Machine-learning estimates, not calculations

Calculations on P63/mmc Ti2AlC(0001) on Pnma NdScO3(100) with ML-estimated r²SCAN+rVV10 (remark: this method failed a lab check: work of separation) yield a work of separation of 2.58 J/m².

Calculations on the interface between Sb(0001) and OsB2(110) (ruthenium diboride structure) with ML-estimated r²SCAN+rVV10 (remark: this method has passed no lab check, and failed one on pairs that react) yield a work of separation of 1.24 J/m².